Approximate values: calculated results with some random noise added.

With exchange and correlation described by approximate r²SCAN (VASP, relaxed), the electron barrier height shift for substitutional As on Si site 1 of plane 4, with 4 Si nearest neighbors, in wide sample 1 of an amorphous Ti₀.₅₀Si₀.₅₀ contact to Si is about -0.12 eV.
Our approximate HSE06+SOC estimate of the VBM of the first layer relative to the second layer for the Ga₀.₃₇₅Al₀.₆₂₅As/In₀.₅Ga₀.₅As₀.₁₂₅P₀.₈₇₅ heterojunction, coherently strained to (001)-oriented GaAs is about 0.11 eV.
Question: For Sb in a void of the film (site 1, with 1 Ti and 8 Si as neighbours) at a contact of amorphous Ti0.50Si0.50 on Si, sample 25, what is the electron barrier height shift in approximate r²SCAN (VASP, relaxed, spin orbit: False)? Answer: 0.13 eV.
Modelling B incorporated on Ge or Si sites at the boundary between the Si₀.₇₅Ge₀.₂₅ layer and the underlying Si(110) (1.19×10¹⁴ cm⁻²) (remark: the alloy is an ordered stand-in) with approximate hybrid DFT (HSE06), one finds that the partition energy ΔE_part (Si₀.₇₅Ge₀.₂₅ − Si) is -0.28 eV.
[approximate hybrid DFT (HSE06)] The dopant energy at the interface relative to that in bulk GaP for the Na interstitial at the interface between GaP and the Si(001) substrate (1.69×10¹⁴ cm⁻²) is -0.2 eV.
If approximate r²SCAN+rVV10 with HSE06 band edges is used for F-43m GaP(110) on Fd-3m MgSc2S4(110), the resulting VBM of the film relative to the substrate is 1.80 eV.
Within approximate DFT (r2SCAN), the segregation energy normalized by the number of defects for a Σ3(112) grain boundary in Mo with C at interstitial site 2 and substitutional S at the tight site, in a 2-fold supercell comes to about -1.21 eV.
The ΔG_seg (bulk → GB) obtained with approximate DFT (r2SCAN) for aluminum containing dissolved cobalt at 850 kelvin is -0.6 eV.
Next is Ta(110) on Y2O3(110) (bixbyite structure), where approximate r²SCAN+rVV10 with HSE06 band edges puts the n-type Schottky barrier height at 1.2 eV.
The unrelaxed interfacial cleavage energy for the TiC(100)/ZrS₂ monolayer contact, according to approximate r²SCAN+rVV10, is 0.35 J/m2.
Estimated CBM of the top layer relative to the bottom layer for a W₀.₂₅Mo₀.₇₅Se₂/WTeS van der Waals heterostructure (approximate r²SCAN+rVV10 with HSE06 band edges): about 0.1 eV.
The table lists the approximate hybrid DFT (HSE06) association energy (neutral defects, isolated defects minus complex) for a silicon–strontium defect pair (SiHf–SrHf) in ferroelectric orthorhombic hafnium oxide (remark: the host may rearrange around Si_Hf–Sr_Hf(0)) as 1.52 eV.
Approximate r²SCAN+rVV10 with HSE06 band edges predicts the CBM of the film relative to the substrate for an AgAlTe₂(101)/Zr₃GeO₈(101) stack to be about -0.24 eV.
Evaluating the metastable (0/−1) level relative to the valence band maximum for Li on Ga's site next to P on N's site in wurtzite GaN (P63mc) (remark: Li_Ga–P_N can rearrange into a lower defect) with approximate hybrid DFT (HSE06) gives about 1.25 eV.
We consider the N-for-As or N-for-P substitution at the heterointerface of In₀.₅Ga₀.₅P on (001)-oriented GaAs (0.78×10¹⁴ cm⁻²), for which the approximate DFT (r2SCAN) change in the band discontinuities ΔE_v and ΔE_c (In₀.₅Ga₀.₅P minus GaAs) is 0.00 eV.
For N on O's site next to interstitial H in wurtzite ZnO (P63mc) (remark: N_O–H_i(+4) may not be converged), the metastable (+4/+3) level relative to the valence band maximum at the approximate hybrid DFT (HSE06) level of theory is about 0.2 eV.
